Estimated by a model fitted to DFT

| formula | functional | remark | result |
|---|---|---|---|
| Ru(0001) [P63/mmc]/SrHg(100) [Pm-3m] | ML-predicted r2SCAN+rVV10 | - | work of separation (WoS) 2.46 J/m² |
| Sc(0001)/Al2SiO5(001) interface | ML-predicted r2SCAN+rVV10 | this method failed a lab check: a work of adhesion's change between two substrates | interfacial cleavage energy 2.34 J/m² |
| Co2MnSn(100) [Fm-3m]/InP(100) [F-43m] | ML-predicted r2SCAN+rVV10 | this method failed a lab check: work of separation | work of separation (WoS) 3.15 J/m² |
| Ag(111)/B-terminated ReB2(0001) interface | ML-predicted r2SCAN+rVV10 | this method has passed no lab check, and failed one on pairs that react | interfacial cleavage energy 1.72 J/m² |
| Pm-3m CoGa(110) on Fm-3m Ni(100) | ML-predicted r2SCAN+rVV10 | - | work of separation (WoS) 3.99 J/m² |
| Fm-3m Cu(100) on P6/mmm CoSn(20-21) | ML-predicted r2SCAN+rVV10 | - | work of separation (WoS) 2.77 J/m² |
| TbZn(110) [Pm-3m]/CuAl(11-2) [C2/m] | ML-predicted r2SCAN+rVV10 | - | work of separation (WoS) 2.52 J/m² |
| BaSnO3(100) [Pm-3m]/NiO(100) [Fm-3m] | ML-predicted r2SCAN+rVV10 | - | work of separation (WoS) 2.67 J/m² |